Learned estimates of DFT results for known or invented materials (not calculations)

ML-r²SCAN gives a (010)-oriented surface of orthorhombic BaLuCu3GeS6 (space group #19) (from the bulk band edges) a valence band maximum below the vacuum level of 5.15 eV.